Calculated results with some random noise added

According to approximate HSE06, the 1NN complex of one Ca atom in place of a host Y atom with a single Ca atom replacing Y in cubic Y2O3 in Ia-3 has a binding energy when E_F lies at the conduction band's bottom of -0.49 eV.

According to approximate HSE06, the first-neighbour pair formed by substitutional Al on the Si site and N at a site normally held by C in 3C-SiC (remark: Al_Si(0) may not be converged) has a binding energy for all-neutral constituents of 2.87 eV.

At the approximate HSE06 level, the As_N-Mg_Ga complex in wurtzite GaN (remark: As_N–Mg_Ga can rearrange into a lower defect) shows a binding energy (positive if they attract) (As_N(+1) + Mg_Ga(-1) → As_N–Mg_Ga(0)) of 0.58 eV.

At the approximate HSE06 level, C substituting for Si beside substitutional C on the Si sublattice in α-quartz SiO2 (remark: the host may rearrange around C_Si–C_Si(-2); some electrons of C_Si–C_Si(-2) may be the host's own; some electrons of C_Si(-2) may be the host's own; the host may rearrange around C_Si(-2)) shows a binding energy (positive if they attract) (C_Si(-2) + C_Si(0) → C_Si–C_Si(-2)) of 1.46 eV.

According to approximate HSE06, a complex of Mg replacing a Hf atom and substitutional Nb on the Hf sublattice in monoclinic HfO2 has a neutral complex dissociation energy of 2.94 eV.

At the approximate HSE06 level, a nearest-neighbor pair of tantalum substituting for hafnium and fluorine substituting for oxygen in HfZrO4 in Pc (an ordered alloy) shows a binding energy associated with F_O(+1) + Ta_Hf(+1) → F_O–Ta_Hf(+2) of -0.11 eV.

At the approximate HSE06 level, Ga on the Al site paired with substitutional La on the Al sublattice in α-Al2O3 in R-3c shows a binding energy (positive if they attract) (Ga_Al(0) + La_Al(+1) → Ga_Al–La_Al(+1)) of 0.18 eV.

According to approximate HSE06, S on N's site next to a vacancy of Al in wurtzite AlN (remark: S_N–v_Al can rearrange into a lower defect; v_Al can rearrange into a lower defect) has a defect-pair binding energy for S_N(+1) + v_Al(-3) → S_N–v_Al(-2) of 3.36 eV.

According to approximate HSE06, a single In atom replacing Sn in the first coordination shell of the In_Sn substitutional defect in rutile SnO2 has a binding energy of the pair in charge state -2 of -0.44 eV.

At the approximate HSE06 level, a B atom occupying a Ge site next to Sn replacing a Ge atom in germanium shows a binding energy (positive if they attract) (Fermi level at mid-gap) of -0.06 eV.

At the approximate HSE06 level, the V_N defect directly beside the Si monovacancy in β-Si3N4 (remark: v_Si can rearrange into a lower defect) shows a binding energy associated with v_N(-1) + v_Si(-2) → v_N–v_Si(-3) of 5.23 eV.

According to approximate HSE06, Te on the As site paired with a missing As atom in zinc-blende AlAs in F-43m (remark: the host may rearrange around Te_As–v_As(-1); Te_As–v_As can rearrange into a lower defect) has a binding energy of the complex formed via Te_As(+1) + v_As(-1) + e⁻ → Te_As–v_As(-1) of 1.14 eV.

According to approximate HSE06, a fluorine atom occupying an oxygen site next to substitutional antimony on the germanium sublattice in rutile GeO2 has an association energy for F_O(+1) + Sb_Ge(+1) → F_O–Sb_Ge(+2) of -1.02 eV.

According to approximate HSE06, the Zn-on-Si substitution in the first coordination shell of B at a site normally held by Si in silicon has a binding energy (positive if they attract) (between neutral defects) of 0.54 eV.

At the approximate HSE06 level, Ta at a Zr site beside Mg substituting for Zr in monoclinic ZrO2 shows a binding energy of the -2 complex of 0.23 eV.

At the approximate HSE06 level, Al at a site normally held by Ti adjacent to the O vacancy in anatase TiO2 shows a neutral binding energy of 3.56 eV.

According to approximate HSE06, a vacancy left by a missing Mo atom paired with substitutional Nb on the Mo site at nearest-neighbour distance in bulk 2H-MoS2 has a reaction energy gain for Nb_Mo(-1) + v_Mo(0) + h⁺ → Nb_Mo–v_Mo(0) of 0.39 eV.

According to approximate HSE06, a vacancy on the O sublattice immediately neighbouring the V_O defect in β-Ga2O3 has a neutral-state association energy of 0.33 eV.

At the approximate HSE06 level, a C atom occupying an O site next to Ga on the In site in bixbyite In2O3 shows a Fermi-level-dependent binding energy at the conduction band's bottom of 1.01 eV.

At the approximate HSE06 level, a nearest-neighbor pair of a Si_Hf substitution and aluminum substituting for silicon in hafnon, HfSiO4 (remark: Al_Si–Si_Hf can rearrange into a lower defect) shows a binding energy of the neutral pair of 1.77 eV.

According to approximate HSE06, a complex of a single F interstitial and substitutional F on the O site at nearest-neighbour separation in crystalline InGaZnO4, with Ga and Zn ordered in rows (remark: F_i can rearrange into a lower defect) has a binding energy (positive if they attract) (F_O(+1) + F_i(0) → F_O–F_i(+1)) of 0.3 eV.

At the approximate HSE06 level, the Si_As substitutional defect and a single Ga atom replacing As on neighbouring sites in zinc-blende GaAs shows a binding energy (attraction positive) for Ga_As(-1) + Si_As(-1) → Ga_As–Si_As(-2) of -0.23 eV.